Estimated by a model fitted to DFT

crystal & method & remark & result \\
\hline
marcasite-type CuSe$_2$(010) deposited on orthorhombic AlInN$_2$(010) [wurtzite (10-10)] & ML-r2SCAN+rVV10 & this method failed a lab check: work of separation & separation work 0.82 J/m² \\
cubic TbHg(100) deposited on orthorhombic BaCO$_3$(101) & ML-r2SCAN+rVV10 & this method failed a lab check: work of separation & separation work 1.11 J/m² \\
Heusler Co$_2$FeGa(100) deposited on tetragonal CoPt(001) & ML-r2SCAN+rVV10 & - & separation work 4.95 J/m² \\
cubic MgPd(110) deposited on tetragonal Ni$_3$P(110) & ML-r2SCAN+rVV10 & - & separation work 2.52 J/m² \\
Fm-3m TiC(100) on R32 Ni3S2(21-31) & ML-r2SCAN+rVV10 & - & separation work 1.19 J/m² \\
tetragonal Ag$_2$BaGeS$_4$(100) deposited on rhombohedral TlBiTe$_2$(0001) & ML-r2SCAN+rVV10 & - & separation work 0.31 J/m² \\
monoclinic CuAl(10$\bar{1}$) deposited on orthorhombic Pd$_2$B(101) & ML-r2SCAN+rVV10 & - & separation work 2.96 J/m² \\
cubic Bi$_2$Sn$_2$O$_7$(110) deposited on hexagonal CdSe(11$\bar{2}$0) & ML-r2SCAN+rVV10 & - & separation work 0.38 J/m² \\
Cu$_3$Au(111) on a ZrSi(111) substrate & ML-r2SCAN+rVV10 & this method has passed no lab check, and failed one on pairs that react & ideal work of separation (W$_{sep}$) 2.75 J/m² \\
I4/mmm WSi2(001) on Im-3m Mo(110) & ML-r2SCAN+rVV10 & - & separation work 4.76 J/m² \\
orthorhombic Cr$_3$C$_2$(100) deposited on tetragonal ZnGa$_2$Se$_4$(100) & ML-r2SCAN+rVV10 & this method failed a lab check: work of separation & separation work 1.93 J/m² \\
P63/mmc Ti(0001) on Fm-3m YSe(100) & ML-r2SCAN+rVV10 & - & separation work 2.06 J/m² \\
P-3m1 Sb2Te(0001) on P63/mmc Na3As(0001) & ML-r2SCAN+rVV10 & this method failed a lab check: work of separation & separation work 0.44 J/m² \\
hexagonal Ru(10$\bar{1}$0) deposited on triclinic HfZrO$_4$(001) [baddeleyite (001)] & ML-r2SCAN+rVV10 & this method failed a lab check: work of separation & separation work 1.88 J/m² \\
kesterite Cu$_2$ZnSnS$_4$(001) deposited on orthorhombic Y$_3$TaO$_7$(010) & ML-r2SCAN+rVV10 & - & separation work 1.29 J/m² \\
orthorhombic Y$_4$C$_5$(010) deposited on orthorhombic Cr$_3$C$_2$(001) & ML-r2SCAN+rVV10 & - & separation work 3.62 J/m² \\
cubic SrHg(100) deposited on cubic Ir(100) & ML-r2SCAN+rVV10 & - & separation work 3.41 J/m² \\
Fm-3m DyH2(110) on Fddd Sc2S3(001) & ML-r2SCAN+rVV10 & this method failed a lab check: work of separation & separation work 1.39 J/m² \\
tetragonal V$_3$B$_2$(100) deposited on cubic Mg$_3$NF$_3$(100) & ML-r2SCAN+rVV10 & this method failed a lab check: work of separation & separation work 2.25 J/m² \\
β-Mo$_2$N(101) deposited on chalcopyrite ZnSnSb$_2$(100) & ML-r2SCAN+rVV10 & this method failed a lab check: work of separation & separation work 2.65 J/m² \\
cubic PbS(100) deposited on cubic RbCl(100) & ML-r2SCAN+rVV10 & - & separation work 0.24 J/m² \\
cubic YMg(100) deposited on α-Ti$_3$SiC$_2$(0001) & ML-r2SCAN+rVV10 & - & separation work 3.5 J/m² \\
ε-GaSe(0001) deposited on rhombohedral Sb$_2$Te$_3$(0001) & ML-r2SCAN+rVV10 & - & separation work 0.22 J/m² \\
Pnma Ir3Si4(100) on Pm-3m ScPt3(100) & ML-r2SCAN+rVV10 & - & separation work 4.4 J/m² \\